| formula | space group | case | functional | remark | result |
|---|---|---|---|---|---|
| Ba2GaAl | Cmcm | - | ML-r2SCAN | - | shear modulus μ 14.7 GPa |
| C2/c CaAl4O7(110) on F-43m BeSe(110) | - | - | ML-r2SCAN+rVV10 | this method failed a lab check | ideal work of separation (W_sep) 1.57 J/m2 |
| orthorhombic MnGa₂ (010) surface | Cmcm, #63 | - | ML-r2SCAN | - | work function φ 4.46 eV |
| tetragonal NbSi₃ | I4/mmm, #139 | neutral vacant Nb site, Nb-rich regime | ML-r2SCAN | - | ΔEf 3.44 eV |